Calculated results with some random noise added

Compound & Space group & Case & Theory & Remark & Result \\
\hline
wurtzite AlN & P63mc & Si at a site normally held by Al directly beside substitutional Si on the Al site & approximate HSE06 & - & ε(+2/0) referenced to the valence band edge 4.73 eV \\
crystalline InGaZnO4, with Ga and Zn ordered in rows & - & Al on Zn's site next to Mg on Zn's site & approximate HSE06 & - & binding energy (positive if they attract) (between neutral defects) 0.02 eV \\
GeO2 & - & Zr(i)^+4, rutile & approximate r2SCAN & In r2SCAN a form with the displaced host atom further from the guest, or the host further rearranged, lies up to 0.6 eV below the lowest compact form & migration enthalpy (in all three dimensions) 1.97 eV \\
silicon & - & S_Si-F_i pair & approximate HSE06 & - & E(+1/0) − E_VBM 1.41 eV \\
β-Ga2O3 & - & complex of calcium at a gallium site and an indium atom occupying a gallium site & approximate HSE06 & - & binding energy (positive if they attract) (between neutral defects) 0.36 eV \\
polar orthorhombic HfO2 & - & N on the O site next to a Si atom occupying a Hf site & approximate HSE06 & N_O–Si_Hf(+5) has rearranged away from the named sites; N_O–Si_Hf(+5) may not be converged; N_O–Si_Hf(+4) has rearranged away from the named sites & transition level above valence band (+5/+4) 1.28 eV \\
orthorhombic Si2N2O & - & P_Si substitution beside F substituting for O & approximate HSE06 & - & binding energy (Fermi level at mid-gap) 1.22 eV \\
GaAs & F-43m & Ta migration by the interstitial mechanism, zinc-blende, charge +2, unpaired electrons: 3 & approximate r2SCAN & If the spin changes on the way, to 1 unpaired electrons, the barrier in r2SCAN could be as low as 1.73 eV & kinetic barrier to long-range diffusion (in all three dimensions) 1.99 eV \\